Estimates for ideal, clean interfaces

* P4/mcc NbTe4(100) on P-3m1 BaMg2Bi2(10-11): ML-predicted r2SCAN+rVV10 (remark: this method failed a lab check: work of separation) interface separation energy 0.48 J m-2
* SnF4(001) [I4/mmm] grown on Cu3TaTe4(100) [P-43m]: ML-predicted r2SCAN+rVV10 interface separation energy 0.41 J m-2
* NiSb(0001) [P63/mmc] grown on KErS2(0001) [R-3m]: ML-predicted r2SCAN+rVV10 (remark: this method failed a lab check: work of separation) interface separation energy 0.49 J m-2
* InBi(001) [P4/nmm] grown on Ca2Ge(001) [Pnma]: ML-predicted r2SCAN+rVV10 (remark: this method failed a lab check: work of separation) interface separation energy 0.97 J m-2
* Ti5Al2C3(0001) [R-3m] grown on CaAl4O7(110) [C2/c]: ML-predicted r2SCAN+rVV10 (remark: this method failed a lab check: work of separation) interface separation energy 2.35 J m-2
* Pmmn Ag3Sn(100) on Fm-3m KBr(110): ML-predicted r2SCAN+rVV10 (remark: this method failed a lab check: work of separation) interface separation energy 0.34 J m-2
* NiAl(110) [Pm-3m] grown on NaBr(100) [Fm-3m]: ML-predicted r2SCAN+rVV10 (remark: this method failed a lab check: work of separation) interface separation energy 0.34 J m-2
* VNi3(112) [I4/mmm] grown on RbSmO2(10-14) [R-3m]: ML-predicted r2SCAN+rVV10 (remark: this method failed a lab check: work of separation) interface separation energy 1.29 J m-2
* P-3m1 Ti2O(01-11) on P4/mmm TaRu(101): ML-predicted r2SCAN+rVV10 interface separation energy 3.61 J m-2
* Fd-3m ZrMo2(111) on P-62m Pd2Si(0001): ML-predicted r2SCAN+rVV10 interface separation energy 4.09 J m-2
* PbSe(110) [Fm-3m] grown on InGaSb2(100) [P-4m2] [zincblende (110)]: ML-predicted r2SCAN+rVV10 interface separation energy 0.89 J m-2
* Pt2Ge3(001) [Pnma] grown on Hf2Si(101) [I4/mcm]: ML-predicted r2SCAN+rVV10 interface separation energy 3.38 J m-2
* LaZn(111) [Pm-3m] grown on Al4CO4(110) [Cmc21]: ML-predicted r2SCAN+rVV10 (remark: this method failed a lab check: work of separation) interface separation energy 1.87 J m-2
* BaSiO3(001) [P212121] grown on NbFeSb(110) [F-43m]: ML-predicted r2SCAN+rVV10 interface separation energy 0.74 J m-2
* WB(112) [I41/amd] grown on V(100) [Im-3m]: ML-predicted r2SCAN+rVV10 interface separation energy 5.32 J m-2
* TiGa3(112) [I4/mmm] grown on MoSi2(001) [I4/mmm]: ML-predicted r2SCAN+rVV10 interface separation energy 2.69 J m-2
* Im-3m Mo(110) on Fd-3m ZrMo2(100): ML-predicted r2SCAN+rVV10 interface separation energy 5 J m-2
* Fm-3m NdSb(100) on Fm-3m Ag(100): ML-predicted r2SCAN+rVV10 interface separation energy 1.32 J m-2
* Ti6O(10-10) [P-31c] grown on Hf2Ge(112) [I4/mcm]: ML-predicted r2SCAN+rVV10 interface separation energy 4.22 J m-2
* P42/mnm MoO2(001) on P6/mmm YB2(10-11): ML-predicted r2SCAN+rVV10 interface separation energy 3.32 J m-2
* NiSi(001) [Pnma] grown on RbCaF3(100) [Pm-3m]: ML-predicted r2SCAN+rVV10 (remark: this method failed a lab check: work of separation) interface separation energy 0.76 J m-2
* CaSnO3(01-12) [R-3] grown on Rb2PtS2(011) [Immm]: ML-predicted r2SCAN+rVV10 interface separation energy 0.55 J m-2
* RuO2(110) [P42/mnm] grown on YRh2(111) [Fd-3m]: ML-predicted r2SCAN+rVV10 interface separation energy 3.7 J m-2
* Mg(0001) [P63/mmc] grown on SrHfO3(001) [Pnma]: ML-predicted r2SCAN+rVV10 (remark: this method failed a lab check: work of separation) interface separation energy 0.97 J m-2